At the ML-DFT-r2SCAN level, Rh₃Pd₂IrSn₄V₃ in P3̄m1, trigonal shows a cohesion energy of 4.9 eV per atom. According to ML-r²SCAN+U, Zn₃YSr₅BO₁₁ in Cmc2₁, orthorhombic has a vib. free energy (50 K) of 60 meV atom⁻¹.